Output of a DFT surrogate for possibly hypothetical materials

We ran ML-r2SCAN+rVV10 on BaLa2Ti (Pmmn, no. 59) and found that its elastic constant C13 is 10 GPa. We ran ML-DFT-r2SCAN on Zn3ScRhO6 (R3m, no. 160) and found that its elastic constant C13 is 133 GPa. When CaZr2Ag3 (P4/mmm, no. 123) is calculated with ML-DFT-r2SCAN, the elastic constant C13 is 62 GPa. When LaPtBi (lanthanum platinum bismuthide) (P-6m2, no. 187) is calculated with ML-r2SCAN+rVV10, the elastic constant C13 is 53 GPa. We ran ML-r2SCAN+rVV10 on Ag4TiO4 (P-1, no. 2) and found that its elastic constant C13 is 72 GPa. When GaNb8 (P6/mmm, no. 191) is calculated with ML-DFT-r2SCAN, the elastic constant C13 is 134 GPa. When TiP (titanium phosphide) (P6_3/mmc, no. 194) is calculated with ML-DFT-r2SCAN, the elastic constant C13 is 104 GPa. We ran ML-r2SCAN+rVV10 on Ca2ZnHfS5 (Cmc2_1, no. 36) and found that its elastic constant C13 is 30 GPa. We ran ML-r2SCAN+rVV10 on Ba4Al2Te2S5 (P4/mbm) and found that its elastic constant C13 is 25 GPa. We ran ML-DFT-r2SCAN on Zr2V5Rh4 (C2/m, no. 12) and found that its elastic constant C13 is 129 GPa. When La4ScAu5 (P4/mmm, no. 123) is calculated with ML-DFT-r2SCAN, the elastic constant C13 is 65 GPa. We ran ML-DFT-r2SCAN on Y3PtAl3Zn2 (P1) and found that its elastic constant C13 is 58 GPa. When La2MgSiN4 (P3_121, no. 152) is calculated with ML-r2SCAN+rVV10, the elastic constant C13 is 89 GPa. We ran ML-DFT-r2SCAN on CrTiAl2 (P4/mmm, no. 123) and found that its elastic constant C13 is 81 GPa. When C10H19IO6 (P4mm, no. 99) is calculated with ML-r2SCAN+rVV10, the elastic constant C13 is 9 GPa. We ran ML-DFT-r2SCAN on Hf3In2Ga (P6_3/mmc, no. 194) and found that its elastic constant C13 is 67 GPa. We ran ML-DFT-r2SCAN on AgBSe2 (I-42d, no. 122) and found that its elastic constant C13 is 66 GPa. When Hf2NbVGe2 (Immm) is calculated with ML-DFT-r2SCAN, the elastic constant C13 is 84 GPa. We ran ML-DFT-r2SCAN on Zr10Cr4GaSbMo4 (I4/mmm, no. 139) and found that its elastic constant C13 is 78 GPa. When Pd10PtAu (P63/mmc) is calculated with ML-DFT-r2SCAN, the elastic constant C13 is 136 GPa. We ran ML-r2SCAN+rVV10 on RbLaS2 (R-3m, no. 166) and found that its elastic constant C13 is 25 GPa. When La2MgSc4As3 (P-4m2, no. 115) is calculated with ML-DFT-r2SCAN, the elastic constant C13 is 43 GPa. We ran ML-DFT-r2SCAN on Pd4SiBi2 (I4/mcm, no. 140) and found that its elastic constant C13 is 92 GPa. When Mg2SnS4 (Imma, no. 74) is calculated with ML-DFT-r2SCAN, the elastic constant C13 is 53 GPa.